Properties predicted by machine learning (not simulated directly)

Q: What does ML-r²SCAN+rVV10 give for amorphous Si35Y24Hf22Zr19 oxynitride with 49% N (remark: a learned potential made the glass)?
A: The formation energy is -2.50 eV/atom.

Task: estimate the ML-r²SCAN+rVV10 result for glassy Ti-Al-W-O (cation ratio Ti:Al:W = 43:31:26) (remark: a learned potential made the glass).
Answer: formation energy -2.90 eV/atom

Task: estimate the ML-r²SCAN+rVV10 result for glassy SiC₀.₁₆₃ (1.958 g/cm3) (remark: a learned potential made the glass).
Answer: formation energy 0.41 eV/atom

Q: What does ML-r²SCAN+rVV10 give for glassy La₂₀.₆Hf₁₄Y₄.₃O₅₃.₂N₈ (remark: a learned potential made the glass)?
A: The formation energy is -3.45 eV/atom.

Task: estimate the ML-r²SCAN+rVV10 result for glassy Te-Al-Ti-Ba-O (cation ratio Te:Al:Ti:Ba = 67:15:10:8) (remark: a learned potential made the glass).
Answer: formation energy -1.74 eV/atom

Task: estimate the ML-r²SCAN+rVV10 result for glassy Na-doped SiO₂ (23 cation % Na) (remark: a learned potential made the glass).
Answer: formation energy -2.88 eV/atom

Task: estimate the ML-r²SCAN+rVV10 result for glassy Ti-Y-Hf-O (cation ratio Ti:Y:Hf = 50:43:7) (remark: a learned potential made the glass).
Answer: formation energy -3.63 eV/atom

Q: What does ML-r²SCAN+rVV10 give for glassy Al-Bi-Sn-In-O (cation ratio Al:Bi:Sn:In = 48:36:8:8) (remark: a learned potential made the glass)?
A: The formation energy is -2.31 eV/atom.

Q: What does ML-r²SCAN+rVV10 give for glassy Sr-Sn-Si-O (cation ratio Sr:Sn:Si = 54:30:16) (remark: a learned potential made the glass)?
A: The formation energy is -2.72 eV/atom.

Q: What does ML-r²SCAN+rVV10 give for glassy La-Si-Hf-O (cation ratio La:Si:Hf = 36:35:29) (remark: a learned potential made the glass)?
A: The formation energy is -3.51 eV/atom.

Task: estimate the ML-r²SCAN+rVV10 result for amorphous Zr58La26Hf16 oxide (remark: a learned potential made the glass).
Answer: formation energy -3.73 eV/atom

Task: estimate the ML-r²SCAN+rVV10 result for amorphous Si28As72 (remark: a learned potential made the glass).
Answer: formation energy 0.00 eV/atom